These calculated values have been blurred a little, so none is exact

approximate HSE06 gives a complex of substitutional tungsten on the hafnium sublattice and an Y_Hf substitution in monoclinic HfO2 a fixed-charge binding energy (q = 0) of 0.01 eV.